{"formula": "ruthenium containing dissolved mercury at 550 kelvin", "xc": "ML-DFT (r2SCAN)", "free energy of solute segregation to grain boundaries [eV]": -0.9}
{"formula": "ruthenium containing dissolved cobalt at 800 kelvin", "xc": "ML-DFT (r2SCAN)", "free energy of solute segregation to grain boundaries [eV]": -0.3}
{"formula": "copper containing dissolved beryllium at 500 kelvin", "xc": "ML-DFT (r2SCAN)", "free energy of solute segregation to grain boundaries [eV]": -0.4}
{"formula": "aluminum containing dissolved iridium at 500 kelvin", "xc": "ML-DFT (r2SCAN)", "free energy of solute segregation to grain boundaries [eV]": -0.6}
{"formula": "copper containing dissolved arsenic at 800 kelvin", "xc": "ML-DFT (r2SCAN)", "free energy of solute segregation to grain boundaries [eV]": -0.6}
{"formula": "gold containing dissolved nitrogen at 550 kelvin", "xc": "ML-DFT (r2SCAN)", "free energy of solute segregation to grain boundaries [eV]": -0.3}
{"formula": "nickel containing dissolved nitrogen at 750 kelvin", "xc": "ML-DFT (r2SCAN)", "free energy of solute segregation to grain boundaries [eV]": -0.8}
{"formula": "Br in Cu at 850 K", "xc": "ML-DFT (r2SCAN)", "free energy of solute segregation to grain boundaries [eV]": -1.1}